# Neural-network predictions for materials that may not exist

According to ML-r2SCAN, S as a dilute alloying solute in ruthenium (P6_3/mmc, hexagonal) has a solution enthalpy referenced to the pure solute element of 1.65 eV. According to an ML model of the study of adsorption in HSE06+D4 (starting from r2SCAN's structures), magnesium germanium phosphide (110) (I-42d, tetragonal) has an OH adsorption energy (HSE06+D4) of -0.55 eV. At the ML-r2SCAN level, MgHfGe3S3 (R3m, rhombohedral) shows a heat of formation of -0.91 eV/atom. At the ML-r2SCAN level, C8H7NO3S (P2_1/m, monoclinic) shows a total (electronic + ionic) dielectric constant of 4.11.